Estimates, from a fitted model

Columns: ML-estimated fundamental gap [eV]; ML-estimated volume per atom [Å^3]
Tl2Ga2Te0.02Se0.98S3, 2.47 25
Cd1 In2 S2 Se2, 1.93 26
Ba3 Cu2 O5 S2 Sc2, 3.00 16.7
Te4Cl8O9, 2.75 21
Hf0.2Ti0.8Se2, 0.09 22
KFe4As3O12, 1.96 13.1
K2 P2 S6 Sr1, 3.86 26
Cd2 F7 K3 (I4/mmm), 6.55 17.0
Fe1 In1 Se1, 0.57 20
Pt2 S8 Se2 Sn1 Zn4, 1.61 21
Cs1 Fe3 O5, 2.12 14.8
Br2 O11 S1 Sc2, 4.98 14.8
K2 O16 S3 W3, 3.68 14.7
Ba3Bi(PO4)3, 4.01 15.4
Er0.3La0.7Ni0.96Sb, 0.19 22
R-3m Sb2Te4Ge0.04Sn0.96, 0.35 32
LaH0.5Br2F0.5, 5.39 26
Li1 Sb2, 0.60 25
Li1 Mg1 Sb1 Se3, 1.46 23
Ba3 S9 Sn2 Zr1, 1.58 25
Ni0.92Fe0.08O, 3.70 9.2
TiGePbS5, 1.46 22
K0.01CuH9.99SO9, 3.60 8.7
Ag2 Eu1 S4 Si1, 2.27 22